According to ML-r2SCAN+rVV10, amorphous B52Al48 oxynitride with 67% N (remark: a learned potential made the glass) has an elastic modulus of 165 GPa.

According to ML-r2SCAN+rVV10, glassy As14Ag6Se80 (remark: a learned potential made the glass) has an elastic modulus of 16.0 GPa.

At the ML-r2SCAN+rVV10 level, amorphous C26In51H23 at 2.002 g/cm³ (remark: a learned potential made the glass) shows an elastic modulus of 63 GPa.

According to ML-r2SCAN+rVV10, glassy B0.37Zr0.35Ta0.28O0.978N0.652 (remark: a learned potential made the glass) has an elastic modulus of 121 GPa.